Approximate values from a learned model for materials that may not exist.

Ibam SiSe2(010) with a P-3m1 MgCl2(0001) overlayer by ML-r²SCAN+rVV10 with HSE06 band edges → valence offset (film less substrate) -2.72 eV
P63/mmc MoSe2(0001) with an I41/a SrZnF4(001) overlayer by ML-r²SCAN+rVV10 with HSE06 band edges → valence offset (film less substrate) -4.63 eV
P4/nmm BaHfN2(001) with a P-3m1 Mg3Sb2(10-11) overlayer by ML-r²SCAN+rVV10 with HSE06 band edges → valence offset (film less substrate) 1.19 eV
P-31m BaSb2O6(10-12) with an I-43d Sc4C3(110) overlayer by ML-r²SCAN+rVV10 with HSE06 band edges → valence offset (film less substrate) 4.62 eV
Pnma Bi2S3(100) with a P63/mmc GaS(0001) overlayer by ML-r²SCAN+rVV10 with HSE06 band edges → valence offset (film less substrate) -0.05 eV
Fd-3m ZnGa2O4(100) with a F-43m AlP(110) overlayer by ML-r²SCAN+rVV10 with HSE06 band edges → valence offset (film less substrate) 2.65 eV
F-43m BAs(110) with a P2/c ZnWO4(010) overlayer by ML-r²SCAN+rVV10 with HSE06 band edges → valence offset (film less substrate) -3.47 eV
F-43m GaP(100) with a R-3m NaRhO2(10-14) overlayer by ML-r²SCAN+rVV10 with HSE06 band edges → valence offset (film less substrate) -0.63 eV
P-4m2 AlInP2(100) [zincblende (110)] on Pbam Bi2Al4O9(100), fit 2 by ML-r²SCAN+rVV10 with HSE06 band edges → valence offset (film less substrate) 1.81 eV
Pm-3m CsBr(110) on Fm-3m CeO2(110), fit 2 by ML-r²SCAN+rVV10 with HSE06 band edges → valence offset (film less substrate) -0.10 eV
Fm-3m Rb2PtCl6(111) on P21/m PbTi3O7(001) by ML-r²SCAN+rVV10 with HSE06 band edges → valence offset (film less substrate) -1.14 eV
Fm-3m LiCl(100) on P4mm BaTiO3(110), fit 2 by ML-r²SCAN+rVV10 with HSE06 band edges → valence offset (film less substrate) -0.34 eV
Cmcm InPO4(011) on Pm-3m SrTiO3(110) by ML-r²SCAN+rVV10 with HSE06 band edges → valence offset (film less substrate) -0.80 eV
P63mc ZnS(0001)A [4H polytype] with a P21/m V2O5(001) overlayer by ML-r²SCAN+rVV10 with HSE06 band edges → valence offset (film less substrate) -1.64 eV
P42/mnm SnO2(101) with a P31c Ge3N4(10-10) overlayer by ML-r²SCAN+rVV10 with HSE06 band edges → valence offset (film less substrate) 1.55 eV
F-43m InP(100) with a P-1 HfZrO4(001) [baddeleyite (001)] overlayer by ML-r²SCAN+rVV10 with HSE06 band edges → valence offset (film less substrate) -3.14 eV
Fddd BaAu2P4(001) with a C2/m Ga2O3(100) overlayer by ML-r²SCAN+rVV10 with HSE06 band edges → valence offset (film less substrate) -3.33 eV
6H SiC(0001)B with an I-42d AgGaS2(101) overlayer by ML-r²SCAN+rVV10 with HSE06 band edges → valence offset (film less substrate) 0.19 eV
I4/m CsAgO(100) with a Cmc21 Ca3Ti2O7(100) overlayer by ML-r²SCAN+rVV10 with HSE06 band edges → valence offset (film less substrate) -0.16 eV
C2/c Y2SiO5(10-1) with a P42/nmc HgI2(001) overlayer by ML-r²SCAN+rVV10 with HSE06 band edges → valence offset (film less substrate) 1.38 eV
Pnna GeAsSe(001) on F-43m BeSe(100) by ML-r²SCAN+rVV10 with HSE06 band edges → valence offset (film less substrate) -1.02 eV
I41/amd TiO2(101) with a P63mc ZnO(11-20) overlayer, coincidence cell 2 by ML-r²SCAN+rVV10 with HSE06 band edges → valence offset (film less substrate) 0.97 eV
R-3 Y6WO12(01-12) with a Fm-3m SrS(100) overlayer by ML-r²SCAN+rVV10 with HSE06 band edges → valence offset (film less substrate) 1.51 eV
C2/m In2Ge2O7(111) with a P42/nmc HfO2(101) overlayer by ML-r²SCAN+rVV10 with HSE06 band edges → valence offset (film less substrate) 0.25 eV